Machine-learning estimates (not simulated directly).

- Cl6 Co1 Cs2 K1 (Immm): ML-r²SCAN+U+rVV10 formation energy -1.71 eV per atom